Estimates, from a fitted model

Columns: ML-estimated band gap [eV]; ML-estimated atomic volume [Å³]; ML-estimated thermal conductivity k [W/(m K)]; ML-estimated characteristic Debye temperature [K]; ML-estimated ε_∞
Ca3TeO6 (tricalcium tellurate) | 4.21 12.93 3.40 520 3.37
Te0.95S0.05I4 | 1.30 42.8 0.481 98 7.6
NbMn2K3O6 | 2.69 14.46 1.59 400 3.70
Mg3Tl2Te4 (C2/c) | 1.86 31.6 0.76 150 7.7
Cu2O0.9N0.1 | 2.33 13.07 4.03 180 6.7
VNaCs2Br6 | 2.18 32.9 0.61 140 3.23
NiNa2Se2 | 1.10 21.3 1.77 230 5.9
YS0.175O0.525H1.6 | 3.07 11.91 3.28 470 5.0